A machine-learned model estimated all of the following values to approximate the stated functional; they are not calculations or measurements. Some random noise has been added.

The table lists the surrogate r2SCAN+rVV10 relaxed film-substrate work of separation for IrO2(101) (rutile structure) covered first with 1.4e15 O atoms per square centimetre and then with Cu(111) (remark: this method has passed no lab check, and failed one on pairs that react) as 2.1 J/m2.
The surrogate r2SCAN data give the impurity-modified work of separation for an overlayer of Tl(0001) on rhombohedral MoB2-type MoB2(01-12) with N at 13.1 atoms per nm² at the buried interface (remark: not checked against measurements) as 0.8 J/m².
For reference, the surrogate r2SCAN+rVV10 work of adhesion (energy per area to part the interface into relaxed surfaces, leaving the impurity where the energy is lower) for the interface between Cu(111) and rutile-type RuO2(110) containing 12.8 B atoms per square nanometre (remark: this method has passed no lab check, and failed one on pairs that react) is about 2.5 J/m2.
The surrogate r2SCAN+rVV10 prediction for the relaxed work of separation (cost per unit area of detaching the film, with the impurity on the more favourable face) of AgMg(110) in contact with orthorhombic perovskite-type LaScO3(100) across an interface containing 5.5e14 atoms/cm² of C (remark: this method failed a lab check: a work of adhesion's change between two substrates) is 1.17 J/m².
The surrogate r2SCAN value of the work of separation (relaxed, with the impurity staying on whichever surface gives the lower energy) for Cu(111) deposited over 8.9e14 atoms/cm² of H on corundum-type Al2O3(0001) (remark: not checked against measurements) is about 0.4 J/m2.
Density functional theory with surrogate r2SCAN puts the impurity-modified work of separation for Pt(001) on RuO2(110) (rutile structure) with Cl at 0.85 monolayer coverage where the two meet (remark: not checked against measurements) at about 0.87 J/m2.
Modelling Ag(111) on B-ended aluminium diboride-type TaB2(0001) with 1.0e15 atoms/cm² of O where the two meet (remark: not checked against measurements) with surrogate r2SCAN, one finds that the relaxed film-substrate work of separation is 0.8 J/m2.
In this work, the relaxed film-substrate work of separation for the Sn(100)/Ti-ended Mn5Si3-type Ti5Si3(0001) stack with a sheet density of 1.4e15 Cl atoms per cm² between the layers (remark: this method has passed no lab check, and failed one on pairs that react) at the surrogate r2SCAN+rVV10 level is 0.3 J/m2.
Property: work of separation (relaxed separated slabs minus the joined interface, per unit area, with the impurity on its preferred side); system: TaSi2(11-21) (C40 structure) coated with In(101), with H at 0.67 monolayer coverage at the boundary (remark: not checked against measurements); surrogate r2SCAN value: 0.9 J/m².
If surrogate r2SCAN is used for the Cr(110)/wurtzite-type ZnO(10-10) interface after the addition of an amount of C equivalent to 1/4 ML (remark: not checked against measurements), the resulting relaxed work of separation (impurity left on the energetically preferred surface) is 1.4 J/m².
The surrogate r2SCAN prediction for the interfacial work of separation of Ru(0001) in contact with tungsten carbide-type TaN(10-10) across an interface containing 5.9 atoms of Cl per square nanometre (remark: not checked against measurements) is 0.3 J/m².
In surrogate r2SCAN, the relaxed separation work associated with Mo(110)/ScB2(10-11) (aluminium diboride structure) with an amount of Cl equivalent to 1/3 ML between film and substrate (remark: not checked against measurements) is 0.3 J/m².
Our surrogate r2SCAN+rVV10 estimate of the work of separation for an interface holding 9.0 atoms/nm² of O between W(110) and MnP-type PtSi(111) (remark: this method has passed no lab check, and failed one on pairs that react) is about 1.69 J/m².
